Task: estimate the ML-r2SCAN result for the (101) surface of MgAu2In2 (Cm).
Answer: work function 4.14 eV

Task: estimate the ML-HSE06 result for AgSr2InS4 (I-42m).
Answer: electronic permittivity 5.24

Task: estimate the ML-r²SCAN+rVV10 result for Sn5C(001) surface (Pmma).
Answer: work function 4.32 eV

Q: What does ML-r2SCAN give for Ca2MnNbO6 (P1)?
A: The bulk modulus is 154 GPa.

Task: estimate the ML-r2SCAN result for Y2Zn5Si3 (Cm).
Answer: energy of formation -0.42 eV/atom

Q: What does ML-r²SCAN and HSE06 give for Y3FeGaTe7 (P63)?
A: The electronic permittivity is 9.2.

Q: What does ML-HSE06 give for a Ge_P center in K2AuP (Cmcm) (remark: further charges may be stable)?
A: The transition level above valence band (0/-1) is 0.98 eV.

Task: estimate the ML-r2SCAN result for La6SeS5 (C2/m).
Answer: bulk modulus 83 GPa

Task: estimate the ML-r²SCAN+rVV10 with HSE06 band edges result for orthorhombic SrH2(100) grown on hexagonal MoSe2(0001), fit 2.
Answer: valence offset (film less substrate) -0.60 eV

Task: estimate the ML-RPBE result for the (001) surface of La2ScCu2 (Cmmm).
Answer: adsorption energy of N by RPBE -2.22 eV

Q: What does ML-r²SCAN+rVV10 with HSE06 band edges give for a fcc Al(111)/cubic PbSe(111) Schottky contact (remark: this method failed a lab check)?
A: The electron barrier is 0.04 eV.

Q: What does ML-r2SCAN give for Au in dilute solid solution in fcc Pt?
A: The heat of solution from its element is 0.22 eV.

Task: estimate the ML-r2SCAN result for the (11-20) surface of CuAlSiO4 (R3c) (from the bulk band edges).
Answer: ionization energy 6.26 eV

Task: estimate the ML-r²SCAN+rVV10 result for CaZr2GeS6 (C2/m).
Answer: bulk modulus 44.2 GPa

Q: What does ML-r2SCAN give for Ba2CaBi2 (Ibam)?
A: The mean linear thermal expansion at 300 K is 15.2 ppm/K.

Q: What does ML-HSE06 on a learned potential's paths give for Cu migration by the interstitial mechanism in Cu2ZnThSe2S2 (C2) (charge: 1, path: the easiest)?
A: The migration barrier is 0.19 eV.